formula	symmetry	method	predicted Eg^dir [eV]
CaZn3O4	Cm	ML-B3LYP	3.26
C8I8O2S2	P-1, #2	ML-r²SCAN+rVV10	2.10
rubidium francium neptunium oxide (Rb2Fr3NpO6)	C2/m, #12	ML-HSE06	3.18
Bi3Sr3Pb4KTe3	R3, #146	ML-HSE06	1.08
copper mercury magnesium fluoride (CuHg2MgF8)	Aem2, #39	ML-r²SCAN+U	2.17
TiGaO2N	C2, #5	ML-HSE06	3.65
Sr6N3H2Cl	P-3m1	ML-r²SCAN+rVV10	2.14
radium nickel tungsten oxide (Ra2NiWO6)	Imm2, #44	ML-HSE06	4.36
SnGeAs2	I-42d	ML-r²SCAN	0.49
strontium beryllium aluminum oxide (SrBeAl4O8)	P63, #173	ML-HSE06	6.37
lutetium aluminum tin oxide (Lu5Al3Sn2O16)	P-1, #2	ML-HSE06	5.48
potassium copper neptunium nitride (K2CuNpN6)	I4/m, #87	ML-r²SCAN+U	0.74
MgAg2SiS4	I-42m, #121	ML-r²SCANh	2.82
AlSr2TlAs2O9	P-3m1, #164	ML-HSE06	5.07
SiVNO7	Pna21, #33	ML-r²SCAN+rVV10	2.78
potassium lithium aluminum fluoride (K2LiAl3F12)	R-3m, #166	ML-r²SCAN	8.12
bismuth tantalum oxide (BiTa2O7)	P-1, #2	ML-r²SCAN+rVV10	1.46
SSi2Te6	C2, #5	ML-r²SCAN+rVV10	1.17
indium gallium molybdenum oxide (InGa2MoO6)	C2/c, #15	ML-HSE06	1.76
Zn2Mg2TeSe3	C2, #5	ML-r²SCAN+rVV10	2.37
sodium strontium yttrium hydride (NaSrYH6)	P-6, #174	ML-r²SCAN	3.94
SrAg2SiTe4	I-42m, #121	ML-HSE06+D3	0.98
C14H14N12O6Zn	P21, #4	ML-r²SCAN+rVV10	3.01
strontium titanium oxide (SrTi2O5)	R3m, #160	ML-HSE06	4.02